Output of a DFT surrogate for possibly hypothetical materials (not simulated directly):

With ML-DFT-r2SCAN, we obtain for Ir2MgNi2 (C2/c, no. 15) a Debye temperature θ_D of 360 K.
Calculations on Nb2Mn3Ir (C2/m) with ML-DFT-r2SCAN yield a predicted energy gap including spin-orbit interaction of 0.00 eV.